In place of calculations or measurements, all entries below give a machine-learned model's estimate of what the named method would yield. Some random noise has been added.

Method: estimated HSE06; property: Eb for neutral defects (isolated defects minus complex); structure: Bi on O's site next to interstitial Mn in HfSiO4 (I41/amd); value: 3.5 eV.
At the estimated HSE06 level, the capture energy (drop in energy on adding one neutral interstitial to the neutral cluster) for the Zn_i defect trapped by the Te2V complex in diamond-cubic Ge (Fd-3m) is about 3.2 eV.
As for one Sb atom in place of a host Te atom and an extra S atom on the monolayer on neighbouring sites in monolayer MoTe2, the binding energy (separated minus paired, all defects neutral) with estimated HSE06 comes out at about 1.9 eV.
If estimated HSE06 is used for a Ge atom occupying a Ce lattice site complexed with a Pt atom occupying a Ce lattice site in ceria (CeO<sub>2</sub>) (Fm-3m, no. 225), the resulting pairing energy (neutral pair from neutral constituents, energy released on pairing) is about 0.2 eV.
